# Approximate values from a learned model for possibly hypothetical materials (not calculations)

FeCsO$_{2}$ (#198)
functional: ML-r2SCAN shifted to the HSE06 gap
n(589 nm): 1.9

4H-SiC(000-1) contacted by ScNi
functional: ML-r2SCAN with HSE06 band edges
remark: this method failed a lab check
barrier height Φ$_{Bp}$: 1.8 eV